Surrogate-model predictions

A complex of Ge at the Si position and interstitial H in 4H-SiC was studied in surrogate DFT-HSE06 (remark: shallow levels aren't counted), where its charge-state transition level (+1/−1) referenced to the VBM equals 1.85 eV.

Within surrogate DFT-HSE06, a complex of Sr at the Al position and an Al vacancy defect in α-Al₂O₃ (remark: shallow levels aren't counted) is found to have a charge-state transition level (0/−1) referenced to the VBM of 1.45 eV.

Sbᵢ diffusion in MgO (+1 charge state) was studied in surrogate DFT-r2SCAN, where its migration barrier equals 1.05 eV.

Within ML-predicted DFT-HSE06, a complex of O at the As position and W at the Ga position in GaAs is found to have an association energy for O_As• + W_Ga• → (O_As–W_Ga)•• (positive = bound) of 0.81 eV.

Within ML-predicted DFT-HSE06, As on Si's site next to Zn on Si's site in alpha-quartz SiO2 (P3221) (remark: shallow levels aren't counted) is found to have a charge-state transition level (−1/−3) referenced to the VBM of 6.29 eV.

Ta on Ti's site next to interstitial Mn in rutile TiO2 (P42/mnm) was studied in ML-DFT-HSE06, where its association energy for Fermi level at the host's own trapped hole's level (positive = bound) equals -0.08 eV.

Vac_Y-mediated Ti_Y diffusion in bixbyite Y₂O₃ (-4 charge state) was studied in ML-predicted DFT-r2SCAN, where its migration barrier equals 2.45 eV.

Ru migration by the interstitial mechanism in BN (F-43m) (zinc-blende, charge +3) was studied in ML-estimated DFT-r2SCAN, where its migration barrier equals 2.6 eV.

A complex of interstitial C and interstitial Na in β-Ga₂O₃ was studied in surrogate DFT-HSE06 (remark: shallow levels aren't counted), where its charge-state transition level (+3/+2) referenced to the VBM equals 2.02 eV.

Within ML-predicted DFT-HSE06, W migration by the interstitial mechanism in GaP (F-43m) (zinc-blende, charge +2) is found to have a migration barrier of 1.46 eV.

Within estimated DFT-r2SCAN, Se migration by the vacancy mechanism in ZrO2 (P21/c) (monoclinic, on O's site, paired with a vacancy of O, charge +2) is found to have a migration barrier of 2.52 eV.

Within estimated DFT-HSE06, a complex of Sc at the Zn position and Si at the O position in ZnO (remark: shallow levels aren't counted) is found to have a charge-state transition level (+5/+3) referenced to the VBM of 0.15 eV.

Within ML-DFT-HSE06, Li on Zn's site next to Y on Ga's site in InGaZnO4 (P2/m) (an ordered alloy) is found to have an association energy for Li_Zn• + Y_Ga× → (Li_Zn–Y_Ga)• (positive = bound) of 0.31 eV.

Within ML-estimated DFT-HSE06, Li on Hf's site next to a vacancy of O in monoclinic HfO2 (P21/c) (remark: shallow levels aren't counted) is found to have a charge-state transition level (−2/−3) referenced to the VBM of 5.26 eV.

A complex of Ga at the Zr position and Mn at the Zr position in ordered Hf₀.₅Zr₀.₅O₂ (No. 7) (ordered alloy) was studied in estimated DFT-HSE06, where its association energy for neutral defects (positive = bound) equals 0.59 eV.

A complex of Sn at the Ga position and interstitial Li in GaN was studied in ML-DFT-HSE06 (remark: shallow levels aren't counted), where its charge-state transition level (+2/0) referenced to the VBM equals 3.04 eV.